Properties predicted by machine learning for possibly hypothetical materials (not simulated directly)

an ML model of the study of adsorption in HSE06 (starting from r²SCAN's structures) predicts that the (0001) surface of Mg3In2UO9 [P-3m1] has an adsorption energy of H by HSE06 of -0.90 eV.
ML-r²SCAN+rVV10 with HSE06 band edges predicts that Au(111) in contact with Ta3N5(011) (pseudobrookite type) has an electron barrier of 0.28 eV.
ML-HSE06 gives KNa5LiH3Cl10 [P42/m] an estimated band gap of 6.64 eV.
ML-r2SCAN gives a (112) slab of tetragonal Ga2 Ru1 Sc1 [I4/mmm] a work function of 4.12 eV.
ML-r²SCAN with HSE06 band edges gives the AlGaN2(10-10)/Ag3Sb interface (remark: this method failed a lab check) an electron barrier of 2.09 eV.
ML-HSE06 gives tetragonal Cu1 Hf1 Lu1 S4 [P4_122] a formation energy of -1.65 eV/atom.
ML-r2SCAN gives a (0001) slab of rhombohedral Ge2 I2 Te1 [R-3m] an ionization energy of 5.51 eV.
ML-HSE06 gives BaCuMgF6 [P-31c] an estimated band gap of 4.35 eV.
ML-r2SCAN gives monoclinic Cr1 In1 O6 Sc1 [Cc] a mean electron effective mass of 4.8 m_e.
ML-r²SCAN+rVV10 predicts that delafossite CuCrO2(1-102) covered by tetragonal Mn3Ga(001) (remark: this method failed a lab check) has a work of separation of 2.07 J/m².
ML-r2SCAN predicts that a (001) slab of tetragonal Mo1 O1 Sc1 Se3 [I-42m] has a surface energy of 0.10 J/m2.
ML-r²SCAN+rVV10 with HSE06 band edges predicts that monolayer MoTe2 on RuAl(110) (remark: this method failed a lab check) has an electron barrier of 0.68 eV.